| Formula | Symmetry | Case | Theory | Formation energy [eV] |
|---|---|---|---|---|
| Y3BO6 | Pnma | neutral O vacancy, O-rich | ML-DFT (r2SCAN) | 6.69 |